Within ML-DFT (r2SCAN), ZrSr₃F₁₀ (space group Cmcm, No. 63) is found to have a Frohlich constant for electrons of 15.8.

Within ML-DFT (r2SCAN), Mo₆Ni₂Co₇Al₁₆Ti₁₄ (space group Pmmm, No. 47) is found to have a cohesive energy per atom of 4.88 eV/atom.

Ni₂IrSrSi₂ (space group P-3m1, No. 164) was studied in ML-DFT (r2SCAN), where its elastic stiffness C44 equals 54.9 GPa.

Within ML-DFT (r2SCAN), As4H8Cl2O2Zn (space group P21/c) is found to have a r2SCAN-calculated gap in the absence of spin-orbit effects of 3.92 eV.